Surrogate-model predictions

Formula & Symmetry & System & Theory & Migration energy [eV] \\
\hline
BeO & P63mc & Pd_int, q = 0, wurtzite & ML-estimated r2SCAN & 0.63 \\